Output of a DFT surrogate for materials that may not exist (not calculations).

Calculations on SrCu<sub>2</sub>Zn in R-3m with ML-DFT (r2SCAN) yield a T<sub>D</sub> of 254 K. Calculations on Sc<sub>3</sub>TiTe<sub>4</sub> in Cmmm with ML-r2SCAN+rVV10 yield a T<sub>D</sub> of 284 K.